Compound & Functional & Remark & Young's modulus [GPa] \\
\hline
B44Co3Mo33W20 glass & ML-r2SCAN & a learned potential made the glass; the modulus is about 15% above a fully relaxed glass's & 279 \\
Nb12Si73Zr15 glass & ML-r2SCAN & a learned potential made the glass; the modulus is about 15% above a fully relaxed glass's & 130 \\
B–C–H glass (46 at.% B, 26 at.% C and 28 at.% H, mass density 1.436 g cm⁻³) & ML-r2SCAN+rVV10 & a learned potential made the glass & 84 \\
amorphous Ge34In28Si20Zn18 oxide & ML-r2SCAN+rVV10 & a learned potential made the glass & 80 \\
Ti0.46Ta0.25Nb0.19Si0.1O2.22 glass & ML-r2SCAN+rVV10 & a learned potential made the glass & 93 \\
Hf0.54Si0.33Zr0.13O2 glass & ML-r2SCAN+rVV10 & a learned potential made the glass & 112 \\
B20Ge16In4Se60 glass & ML-r2SCAN+rVV10 & a learned potential made the glass & 22 \\
amorphous W78Nb22 oxide & ML-r2SCAN+rVV10 & a learned potential made the glass & 40 \\
glassy Al12Cu32Ni56 & ML-r2SCAN & a learned potential made the glass; the modulus is about 15% above a fully relaxed glass's & 110 \\
amorphous Al76Ba24 oxide & ML-r2SCAN+rVV10 & a learned potential made the glass & 86 \\
La0.51Ba0.25Si0.24O1.495 glass & ML-r2SCAN+rVV10 & a learned potential made the glass & 63 \\
B72N28 glass (mass density 2.518 g cm⁻³) & ML-r2SCAN+rVV10 & a learned potential made the glass & 336 \\